Estimated by a model fitted to DFT

surrogate r²SCAN+rVV10 gives C2/m Ga2O3(100) on Fm-3m KBr(100) a work of separation of 0.31 J/m².
surrogate r²SCAN+rVV10 predicts that P-4m2 CdZnTe<sub>2</sub>(100) [zincblende (110)] on a P-43m Cu<sub>3</sub>NbS<sub>4</sub>(110) substrate has a work of separation of 0.56 J/m².
surrogate r²SCAN+rVV10 predicts that Pnma TiB(001) on a P4<sub>1</sub>2<sub>1</sub>2 Ti<sub>5</sub>Si<sub>4</sub>(001) substrate has a work of separation of 4.72 J/m².
surrogate r²SCAN+rVV10 predicts that Pnnm CuSe<sub>2</sub>(001) on a P4<sub>2</sub>/mnm TiO<sub>2</sub>(110) substrate (remark: this method failed a lab check: work of separation) has a work of separation of 0.73 J/m².
surrogate r²SCAN+rVV10 gives P4/mmm CuAu(101) on a P-3m1 HfS<sub>2</sub>(0001) substrate (remark: this method failed a lab check: work of separation) a work of separation of 0.66 J/m².
surrogate r²SCAN+rVV10 predicts that P-31m InSiTe3(0001) on Fm-3m HfO2(111) has a work of separation of 0.3 J/m².
surrogate r²SCAN+rVV10 predicts that C2/m Hf2Te(100) on Fm-3m ZrO2(110) (remark: this method failed a lab check: work of separation) has a work of separation of 1.55 J/m².
surrogate r²SCAN+rVV10 predicts that P6/mmm YSi<sub>2</sub>(10-11) on a R-3m LiRhO<sub>2</sub>(10-14) substrate (remark: this method failed a lab check: work of separation) has a work of separation of 2.15 J/m².
surrogate r²SCAN+rVV10 predicts that Pt(111) in contact with Sc-ended aluminium diboride-structured ScB<sub>2</sub>(0001) (remark: this method has passed no lab check, and failed one on pairs that react) has a work of separation of 5.51 J/m².
surrogate r²SCAN+rVV10 predicts that I4<sub>1</sub>/amd Mo<sub>2</sub>N(101) on an I-43d Th<sub>3</sub>P<sub>4</sub>(110) substrate (remark: this method failed a lab check: work of separation) has a work of separation of 3.76 J/m².
surrogate r²SCAN+rVV10 predicts that R-3m PtTe(0001) on a Cmcm CaSO<sub>4</sub>(100) substrate (remark: this method failed a lab check: work of separation) has a work of separation of 0.25 J/m².
surrogate r²SCAN+rVV10 gives Fm-3m HfC(100) on Fd-3m Ge(100) (remark: this method failed a lab check: work of separation) a work of separation of 1.52 J/m².
surrogate r²SCAN+rVV10 predicts that Fm-3m NaBr(100) on a P6/mmm Li<sub>3</sub>N(10-10) substrate has a work of separation of 0.26 J/m².
surrogate r²SCAN+rVV10 predicts that Cmcm BaPd(010) on I-42d CuBS2(110) (remark: this method failed a lab check: work of separation) has a work of separation of 1.12 J/m².
surrogate r²SCAN+rVV10 predicts that Mo(110) in contact with C40-structured NbSi<sub>2</sub>(0001) (remark: this method has passed no lab check, and failed one on pairs that react) has a work of separation of 4.68 J/m².
surrogate r²SCAN+rVV10 gives F-43m BN(111)B on a R-3c Ga<sub>2</sub>O<sub>3</sub>(0001) substrate a work of separation of 3.62 J/m².